Surrogate-model predictions

## Fm-3m lanthanum(111)/P21/c hafnium oxide (11-1)
estimated r²SCAN+rVV10 results
remark: this method failed a lab check: work of separation
work of separation: 1.7 J/m²

## Fm-3m Co2FeSi(110)/Cmcm BaPdS2(110)
estimated r²SCAN+rVV10 results
remark: this method failed a lab check: work of separation
work of separation: 1.7 J/m²

## Im-3m tungsten(111)/Fm-3m LaMg3(111)
estimated r²SCAN+rVV10 results
work of separation: 3.2 J/m²

## C2/c NdB3O6(10-1) on P-43m Cu3NbS4(100)
estimated r²SCAN+rVV10 results
work of separation: 0.6 J/m²

## P63/mmc Cr2AlC(0001) on Cc Cu2SiS3(010)
estimated r²SCAN+rVV10 results
remark: this method failed a lab check: work of separation
work of separation: 3.1 J/m²

## Pm-3m YbHg(110)/P2/c zinc tungstate (010)
estimated r²SCAN+rVV10 results
remark: this method failed a lab check: work of separation
work of separation: 1.7 J/m²

## C2/m niobium diarsenide (20-1)/P6/mmm YGa2(10-11)
estimated r²SCAN+rVV10 results
work of separation: 2.2 J/m²

## Cmcm zirconium disilicide (001)/Fm-3m actinium(100)
estimated r²SCAN+rVV10 results
work of separation: 2 J/m²

## R-3m PtTe(0001)/Fm-3m potassium bromide (100)
estimated r²SCAN+rVV10 results
remark: this method failed a lab check: work of separation
work of separation: 0.3 J/m²

## Fm-3m cobalt(111)/P63/mcm pentatitanium trisilicide (10-11)
estimated r²SCAN+rVV10 results
work of separation: 4.1 J/m²

## P63/mmc Pm(0001)/P-3m1 SrMg2Bi2(0001)
estimated r²SCAN+rVV10 results
remark: this method failed a lab check: work of separation
work of separation: 1.5 J/m²

## iridium(111)/rutile-structured germanium dioxide (110)
estimated r²SCAN+rVV10 results
remark: this method failed a lab check: a work of adhesion's change between two substrates
work of separation: 1.3 J/m²

## Pnma titanium monoboride (101)/R-3m thallium bismuth telluride (0001)
estimated r²SCAN+rVV10 results
remark: this method failed a lab check: work of separation
work of separation: 2.3 J/m²

## I4/m Ti5Se4(100)/P63/mmc Ta2GaC(0001)
estimated r²SCAN+rVV10 results
work of separation: 2.1 J/m²

## P4/mmm FeNi(101) on P63/mmc GaS(0001)
estimated r²SCAN+rVV10 results
remark: this method failed a lab check: work of separation
work of separation: 0.7 J/m²

## Fm-3m Au(100) on P4/nmm NdSF(001)
estimated r²SCAN+rVV10 results
remark: this method failed a lab check: work of separation
work of separation: 1 J/m²